Within ML-r²SCAN, a CoPt/a-HfO2 gate stack (remark: a learned potential made the glass; this method failed a lab check) is found to have an effective workfunction Φ_eff of 4.81 eV.
CaYPd2Al4 (Amm2) was studied in ML-r²SCAN, where its B0 equals 82 GPa.
amorphous Ge15Si31Sb15Se39 was studied in ML-r2SCAN+rVV10 (remark: a learned potential made the glass), where its formation energy per atom equals -0.10 eV/atom.
Within an ML model of a dielectric-dependent hybrid + SOC, the interface of KTaO3 with PbGe0.75Ti0.25O3, (001) orientation, at the in-plane lattice constant of Ca0.5Pb0.5HfO3 (remark: this method failed a lab check) is found to have a conduction band offset Ec(PbTi0.25Ge0.75O3) − Ec(KTaO3) of -0.29 eV.